Estimated by a model fitted to DFT

At the estimated r2SCAN+rVV10 level, the Nb$_{3}$Ge (110) [Pm$\bar{3}$n]/Ni$_{3}$Si (100) [Pm$\bar{3}$m] interface shows an ideal work of separation of 4.8 J/m2. At the estimated r2SCAN+rVV10 level, the Y$_{2}$C$_{3}$ (110) [I$\bar{4}$3d]/YN (100) [Fm$\bar{3}$m] interface (remark: this method failed a lab check: work of separation) shows an ideal work of separation of 1.7 J/m2.